Task: estimate the ML-r2SCAN with HSE06 band edges result for Ge incorporated on the Mn sublattice (GeMn) in Pb4Mn3TiO12 (P1) (in the growth that favours it most) (remark: further charges may be stable).
Answer: midgap formation energy 0.50 eV

Q: What does an ML model of the study of a defect (r2SCAN, against HSE06's band edges) give for P on Si's site in Zn2SiO4 (Pbca) (remark: further charges may be stable)?
A: The defect formation energy at mid-gap under the most favorable growth conditions is -1.04 eV.

Task: estimate the ML-r2SCAN+rVV10 with HSE06 band edges result for La incorporated on the Ge sublattice (LaGe) in GeSe2 (P21/c) (in the growth that favours it most) (remark: further charges may be stable).
Answer: midgap formation energy 2.07 eV

Q: What does ML-r2SCAN with HSE06 band edges give for Cu incorporated on the Zn sublattice (CuZn) in Zn2WO4 (C2/c) (in the growth that favours it most) (remark: further charges may be stable)?
A: The midgap formation energy is 0.75 eV.

Task: estimate the ML model of the study of a defect (r2SCAN+rVV10, against HSE06's band edges) result for Sb incorporated on the In sublattice (SbIn) in AgZn2InS4 (Cm) (remark: further charges may be stable).
Answer: defect formation energy at mid-gap under the most favorable growth conditions 0.91 eV

Task: estimate the ML-r2SCAN with HSE06 band edges result for an As vacancy defect (VAs) in Mg2Si2As3P (C2) (in the growth that favours it most) (remark: further charges may be stable).
Answer: midgap formation energy 2.81 eV

Task: estimate the ML-r2SCAN with HSE06 band edges result for Sb incorporated on the Si sublattice (SbSi) in Ba3SiO5 (I4/mcm) (in the growth that favours it most) (remark: further charges may be stable).
Answer: midgap formation energy 1.30 eV

Task: estimate the ML-r2SCAN+rVV10 with HSE06 band edges result for In incorporated on the Cd sublattice (InCd) in CdGa4Sb4Se (R3m) (in the growth that favours it most) (remark: further charges may be stable).
Answer: midgap formation energy 0.38 eV

Q: What does an ML model of the study of a defect (r2SCAN, against HSE06's band edges) give for interstitial Na in SrLaGa3O7 (Cmm2) (remark: further charges may be stable)?
A: The defect formation energy at mid-gap under the most favorable growth conditions is -0.29 eV.

Task: estimate the ML-r2SCAN with HSE06 band edges result for a native Ge interstitial (Ge(i)) in sillenite-type Bi12GeO20 (in the growth that favours it most) (remark: further charges may be stable).
Answer: midgap formation energy 1.91 eV

Task: estimate the ML-r2SCAN+rVV10 with HSE06 band edges result for antisite Mo on the W sublattice (MoW) in WMoSe4 (P-6m2) (in the growth that favours it most) (remark: further charges may be stable).
Answer: midgap formation energy -0.07 eV

Task: estimate the ML-r2SCAN with HSE06 band edges result for Cl incorporated on the O sublattice (ClO) in AlTaO4 (C2/m) (in the growth that favours it most) (remark: further charges may be stable).
Answer: midgap formation energy 0.69 eV

Q: What does an ML model of the study of a defect (r2SCAN+rVV10, against HSE06's band edges) give for H at an interstitial site (H(i)) in Bi4As2Se3 (P-3m1) (remark: further charges may be stable)?
A: The defect formation energy at mid-gap under the most favorable growth conditions is 0.91 eV.

Task: estimate the ML-r2SCAN with HSE06 band edges result for Nd incorporated on the K sublattice (NdK) in KCa4(BO3)3 (Ama2) (in the growth that favours it most) (remark: further charges may be stable).
Answer: midgap formation energy -0.30 eV

Q: What does ML-r2SCAN with HSE06 band edges give for antisite Ga on the Si sublattice (GaSi) in MnGaSi (Fdd2) (in the growth that favours it most) (remark: further charges may be stable)?
A: The midgap formation energy is 0.04 eV.

Task: estimate the ML-r2SCAN with HSE06 band edges result for H at an interstitial site (H(i)) in LiCuO (I4/mmm) (in the growth that favours it most) (remark: further charges may be stable).
Answer: midgap formation energy 1.74 eV